Approximate values from a learned model for known or invented materials (not calculations).

Mg3NiO4 (space group Cmmm), (110) surface; ML-r²SCAN+U; E<sub>surf</sub> 2.08 J/m²
BiAsSe2 (space group C222), (111) surface; ML-r²SCAN+rVV10; E<sub>surf</sub> 0.31 J/m²
Y5Co2S8 (space group Immm), (110) surface; ML-r²SCAN; E<sub>surf</sub> 0.66 J/m²
GeIrS (space group P2<sub>1</sub>/c), (010) surface; ML-r²SCAN; E<sub>surf</sub> 1.37 J/m²
Li<sub>12</sub>Al<sub>3</sub>Si<sub>4</sub> (space group I-43d), (100) surface; ML-r²SCAN; E<sub>surf</sub> 0.74 J/m²
NaP15 (space group P-1), (011) surface; ML-r²SCAN+rVV10; E<sub>surf</sub> 0.21 J/m²
P<sub>6</sub>Ge (space group R-3m), (01-15) surface; ML-r²SCAN; E<sub>surf</sub> 0.37 J/m²
La4RuSe2S (space group P2/m), (31-1) surface; ML-r²SCAN+rVV10; E<sub>surf</sub> 0.76 J/m²
Hf3MoC4 (space group R-3m), (10-10) surface; ML-r²SCAN; E<sub>surf</sub> 2.95 J/m²
Sr<sub>2</sub>ZnO<sub>3</sub> (space group P-3m1), (10-11) surface; ML-r²SCAN; E<sub>surf</sub> 0.59 J/m²
Ra4CuAsS3 (space group P63/mmc), (11-23) surface; ML-r²SCAN; E<sub>surf</sub> 0.58 J/m²
Lu<sub>2</sub>Mo<sub>4</sub>O<sub>15</sub> (space group P-1), (1-10) surface; ML-r²SCAN; E<sub>surf</sub> 0.47 J/m²